{"formula": "NTe2O7(0 0 1)", "sg": "No. 62", "xc": "ML-r²SCAN+rVV10", "surface energy σ [J/m²]": 0.3}
{"formula": "monolayer GeS on In(001)", "xc": "ML-r²SCAN+rVV10", "ideal work of separation (unrelaxed) [J/m²]": 0.5}
{"formula": "ScAsS3", "sg": "No. 62", "case": "substitutional nitrogen on the arsenic site", "xc": "ML-DD-RSH-CAM", "remark": "further charges may be stable", "E(0/-) - E_VBM [eV]": 1.3}
{"formula": "NiZn deposited on GaN(000-1)", "xc": "ML-r²SCAN with HSE06 band edges", "remark": "this method failed a lab check", "electron Schottky barrier [eV]": 1.5}
{"formula": "Mg8Ge3P8Ir12", "sg": "No. 123", "xc": "ML-DFT-r2SCAN", "G [GPa]": 75}
{"formula": "Zn2In3Ga5S13", "sg": "No. 82", "xc": "ML-DFT-r2SCAN", "enthalpy of formation [eV per atom]": -0.8}
{"formula": "Ag10S", "sg": "No. 63", "xc": "ML-r²SCAN+rVV10", "bulk modulus B [GPa]": 103}
{"formula": "InGaS3", "sg": "No. 36", "case": "substitutional gold on the indium site", "xc": "ML-DFT-HSE06", "remark": "further charges may be stable", "E(0/-) - E_VBM [eV]": 1.5}